## non-crystalline Si0.56Mg0.17Ta0.15Al0.12O1.845
ML-r²SCAN+rVV10 results
remark: a learned potential made the glass
Young's modulus: 79 GPa